Surrogate-model predictions

## beta-Ga2O3 (C2/m), complex of Sb on the Ga site and W at a Ga site
surrogate HSE06 results
remark: shallow levels aren't counted
ε(+2/+1) referenced to the valence band edge: 3.09 eV

## cubic CaF2, V_F defect directly beside a single C interstitial
ML-HSE06 results
remark: shallow levels aren't counted
transition level above valence band (+3/+2): 3.38 eV

## α-aluminum oxide (R-3c, no. 167), H interstitial defect next to a vanadium interstitial defect
ML-predicted HSE results
remark: shallow levels aren't counted
transition level above valence band (+2/+1): 4.43 eV

## fluorite CeO2, Cr_i interstitial beside a P_Ce substitution
surrogate HSE06 results
remark: shallow levels aren't counted
ε(+1/0) referenced to the valence band edge: 2.7 eV

## silicon, Pt on the Si site paired with a Fe interstitial
ML-estimated HSE06 results
remark: shallow levels aren't counted
position of the 0/-1 level above the VBM: 0.93 eV

## monoclinic HfO2, C at an interstitial site immediately neighbouring substitutional Si on the Hf site
ML-predicted HSE06 results
remark: shallow levels aren't counted
energy of the -2/-3 transition above the valence band top: 5.32 eV

## Hf0.5Zr0.5O2 in hafnia's polar orthorhombic form, with Hf and Zr in alternate (001) planes, Si at a Hf site beside Sc at a Zr site
surrogate HSE06 results
remark: shallow levels aren't counted
ε(0/-1) above the valence band maximum: 1.14 eV

## zinc-blende BN, O_N-Se_N complex
surrogate HSE06 results
remark: shallow levels aren't counted
+2/0 thermodynamic level (from VBM): 4.17 eV

## wurtzite GaN, Al-on-Ga substitution adjacent to the N_Ga substitutional defect
surrogate HSE06 results
remark: shallow levels aren't counted
+1/0 ionization level above the VBM: 1.67 eV

## cubic Sc2O3, single Cl atom replacing O and the Ca-on-Sc substitution on neighbouring sites
ML-predicted HSE06 results
remark: shallow levels aren't counted
(+2/+1) level measured from the valence band maximum: 0.6 eV

## rhombohedral LaAlO3, Be substituting for La next to Fe at an Al site
surrogate HSE06 results
remark: shallow levels aren't counted
+1/0 level, VBM-referenced: 0.75 eV

## bixbyite Y2O3, interstitial Co immediately neighbouring a single Mn interstitial
surrogate HSE06 results
remark: shallow levels aren't counted
transition level above valence band (+1/0): 4.17 eV

## orthorhombic Si2N2O, oxygen atom occupying a nitrogen site next to tin at a silicon site
ML-estimated HSE06 results
remark: shallow levels aren't counted
(-1/-3) level measured from the valence band maximum: 6.32 eV

## rutile (TiO2), B atom occupying a Ti site paired with a Cr interstitial
estimated HSE06 results
remark: shallow levels aren't counted
location of ε(0/-1) above the valence band edge: 3.18 eV

## zinc-blende InP, first-neighbour pair formed by a single N interstitial and one F atom in an interstitial position
ML-HSE06 results
remark: shallow levels aren't counted
thermodynamic -1/-2 level above the valence band: 1.3 eV

## beta-Si3N4 (P63/m), nearest-neighbour pair of Hf at a site normally held by Si and Te on the N sublattice
ML-estimated HSE06 results
remark: shallow levels aren't counted
energy of the +1/0 transition above the valence band top: 3.62 eV